Output of a DFT surrogate for possibly hypothetical materials (not calculations):

Compound  Space group  Case  Theory  Remark  (0/-) thermodynamic transition level above the valence band edge [eV]
double perovskite Sr2CaWO6  P21/c  vacancy on the W sublattice (VW)  ML-r²SCAN with HSE06 band edges  further charges may be stable  2.28
Bi2TeS2  R3m  Eu-for-Bi substitution (EuBi)  ML-r²SCAN+rVV10 with HSE06 band edges  further charges may be stable  0.59
chalcopyrite-ordered InGaAs2  -  Ta-for-Ga substitution (TaGa)  ML-r²SCAN+rVV10 with HSE06 band edges  further charges may be stable  1.23
Sr(BF4)2  C2/m  K-for-Sr substitution (KSr)  ML-HSE06 hybrid DFT  further charges may be stable  1.37
Cu2CdSiTe2Se2  Fmm2  As-for-Se substitution (AsSe)  ML-HSE06 hybrid DFT  further charges may be stable  0.30
Tl2SnGeS4  Pmn21  vacancy on the Tl sublattice (VTl)  ML-HSE06 hybrid DFT  further charges may be stable  0.07
PrAlO3  Cmcm  vacancy on the O sublattice (VO)  ML-HSE06 hybrid DFT  further charges may be stable; 4f levels left out  5.88
CdCN2  R-3m  Ni on Cd's site  ML-HSE06 hybrid DFT  further charges may be stable  2.75
Sr2PtPdO6  P21/c  O vacancy  ML-DD-RSH-CAM  further charges may be stable  1.44
Cu2GaAlTe4  I-4  As-for-Te substitution (AsTe)  ML-r²SCAN+rVV10 with HSE06 band edges  further charges may be stable  0.06
Si5O(PO4)6  R-3  Ga on Si's site  ML-HSE06 hybrid DFT  further charges may be stable  0.87
FeTe2  Pnnm  C on Te's site  ML-r²SCAN with HSE06 band edges  further charges may be stable  0.63
Sr4Hf3SnO12  P-1  N-for-O substitution (NO)  ML-HSE06 hybrid DFT  further charges may be stable  2.21
YSc3O6  Ia-3  Zr on Y's site  ML-HSE06 hybrid DFT  further charges may be stable  5.17
Ca3GeO  Pm-3m  Fe-for-Ca substitution (FeCa)  ML-HSE06 hybrid DFT  further charges may be stable  0.29
ZnCd7Te8  F-43m  Se-for-Cd substitution (SeCd)  ML-r²SCAN+rVV10 with HSE06 band edges  further charges may be stable  1.31
K5ErMo4O16  C2/c  vacancy on the K sublattice (VK)  ML-HSE06 hybrid DFT  further charges may be stable; 4f levels left out  0.91
Ba3Y2Ge3O12  Ia-3d  F-for-Y substitution (FY)  ML-HSE06 hybrid DFT  further charges may be stable  1.89
BiSb3Te6  Cm  Te-on-Sb antisite (TeSb)  ML-HSE06 hybrid DFT  further charges may be stable  0.43
Ba7Zr(BO3)6  R-3  K-for-Ba substitution (KBa)  ML-r²SCAN with HSE06 band edges  further charges may be stable  1.44
CaZnTe2  Cm  Te vacancy  ML-r²SCAN+rVV10 with HSE06 band edges  further charges may be stable  1.89
AgInGeTe4  I-4  Rh-for-In substitution (RhIn)  ML-r²SCAN+rVV10 with HSE06 band edges  further charges may be stable  0.65
CsAsF6  R-3  vacancy on the F sublattice (VF)  ML-DD-RSH-CAM  further charges may be stable  9.15
Ba6CaHf(BO3)6  R-3  Nb on Hf's site  ML-HSE06 hybrid DFT  further charges may be stable  4.13
GaAs  F-43m  Mg on Ga's site  ML-DD-RSH-CAM  further charges may be stable  0.01
ZnBeTi2N4  P21  Al-for-Ti substitution (AlTi)  ML-r²SCAN with HSE06 band edges  further charges may be stable  0.43
SrMnO2  Pmmn  vacancy on the O sublattice (VO)  ML-r²SCAN with HSE06 band edges  further charges may be stable  3.32
Sr2ZnMoO6  Fm-3m  Li-for-Sr substitution (LiSr)  ML-r²SCAN with HSE06 band edges  further charges may be stable  0.75
La2ZrO5  P21/c  Zr self-interstitial (Zr_{i})  ML-DD-RSH-CAM  further charges may be stable  5.86
Cu6Zn3Sn3Se4S8  Cm  H at an interstitial site (H_{i})  ML-r²SCAN with HSE06 band edges  further charges may be stable  0.92
CaInF5  C2/c  Mg-for-In substitution (MgIn)  ML-r²SCAN with HSE06 band edges  further charges may be stable  3.22
SrCa(CO3)2  Pmc21  Zn-for-Ca substitution (ZnCa)  ML-r²SCAN with HSE06 band edges  further charges may be stable  5.67